Machine-learning estimates, not calculations

We ran ML-r2SCAN+rVV10 on hexagonal CdS (10-10) on top of CaBr2 (010) and found that its interfacial work of separation is 0.62 J m⁻².

When Fm-3m SrO(100) on I4/mmm Ca4Sb2O(001) is calculated with ML-r2SCAN+rVV10, the interfacial work of separation is 0.58 J m⁻².